In place of calculations or measurements, all entries below give a machine-learned model's estimate of what the named method would yield. Some random noise has been added.

Property: binding energy (positive if they attract) (between neutral defects); system: the S(Se)–P(Se) pair in zincblende zinc(II) selenide (F-43m); ML-predicted HSE06 value: 0.44 eV.
With exchange and correlation described by ML-predicted HSE06, the binding energy (positive if they attract) (between neutral defects) for the (Crᵢ–Bᵢ) defect complex in beta-silicon nitride is 2.8 eV.
The ML-predicted r2SCAN+rVV10 data give the work of separation (relaxed, with the impurity staying on whichever surface gives the lower energy) for a layer of W (110) on a substrate of N-ended TaN (11$\bar{2}$1) (ε-TaN type) with 9.3e14 atoms/cm² of Cr sandwiched between them (remark: this method has passed no lab check, and failed one on pairs that react) as 4.9 J m-2.
Within the ML-predicted r2SCAN+rVV10 approximation, the work of separation after relaxation for Mo (110) on rock salt-structured NbC (001) with 8.0e14 N atoms per square centimetre between them (remark: this method has passed no lab check, and failed one on pairs that react) takes the value 1.9 J m-2.
For reference, the ML-predicted r2SCAN relaxed separation energy per unit area for Cu (111) on Al-ended 211 MAX-structured Nb$_{2}$AlC (0001) with 1.1e15 O atoms per square centimetre trapped beneath the film (remark: not checked against measurements) is 0.65 J m-2.
Next is the interface between La (111) and W-ended tungsten carbide-structured WC (0001) containing 6.8e14 S atoms per square centimetre (remark: not checked against measurements), where ML-predicted r2SCAN puts the relaxed separation energy per unit area at about 1.8 J m-2.
If you need the complex binding energy (neutral defects, positive = bound) for a close nitrogen Frenkel pair (Nᵢ–V(N)) in wurtzite gallium nitride (P6₃mc, hexagonal), ML-predicted HSE06 gives 6.7 eV.
With the ML-predicted r2SCAN functional, the segregation energy (final minus initial energy as the dopant leaves the semiconductor interior for the best interface site) for B substituting for Ge at the interface of Ge (110) with an overlayer of NbGe$_{2}$ (remark: an idealized interface) works out to about -0.1 eV.
For an overlayer of In (101) on aluminium diboride-structured MgB$_{2}$ (10$\bar{1}$1) with H at a dose of 3.0e14 cm^-2 at the buried interface (remark: this method has passed no lab check, and failed one on pairs that react), the ML-predicted r2SCAN+rVV10 work of separation is 1.09 J m-2.
We consider the sulfur-copper pair (S<sub>O</sub>–Cu<sub>i</sub>) in magnesium oxide (MgO), for which the ML-predicted HSE06 binding energy (positive if they attract) (between neutral defects) is 1.11 eV.
For the Alᵢ–Feᵢ pair in tetragonal STO, ML-predicted HSE06 gives the binding energy of the complex for neutral pair from neutral constituents (positive means attraction) as about 1.4 eV.
ML-predicted HSE06 predicts the pair binding energy for neutral defects (positive if bound) for a pair made of oxygen incorporated on the selenium sublattice and oxygen incorporated on the selenium sublattice in 2H-tungsten(IV) selenide (P63/mmc) to be about -0.2 eV.
In ML-predicted HSE06, the trapping energy (energy released when the neutral cluster binds one more neutral interstitial) associated with interstitial Mo bound to a vacancy decorated with one Si on adjacent substitutional sites in diamond-cubic Ge (Fd-3m) is about 3.9 eV.
Note on Se on Si's site next to interstitial Co in zinc-blende SiGe (F-43m, an ordered alloy): pair binding energy for neutral pair from neutral constituents (isolated defects minus complex) with ML-predicted HSE06 is about 0.6 eV.
If you need the complex binding energy (neutral pair from neutral constituents, isolated defects minus complex) for the complex formed by a Mo substitutional and a Se substitutional in germanium, ML-predicted HSE06 gives 2.00 eV.
The ML-predicted HSE06 E_bind for neutral pair from neutral constituents (isolated defects minus complex) for P on S's site next to interstitial Cr in 2H-MoS2 (P63/mmc) is 1.9 eV.
The binding energy (energy cost of separating the pair) for neutral pair from neutral constituents for Bi on As's site next to Sr on In's site in CuAu-I ordered InGaAs2 (P-4m2, an ordered alloy), according to ML-predicted HSE06, is 0.5 eV.
Applied to the Pt (111)-on-TiO$_{2}$ (110) (rutile type) interface carrying O at 11.8 atoms per nm² (remark: this method failed a lab check: a work of adhesion's change between two substrates), ML-predicted r2SCAN+rVV10 gives the relaxed work of separation (impurity left on the energetically preferred surface) as 0.6 J m-2.
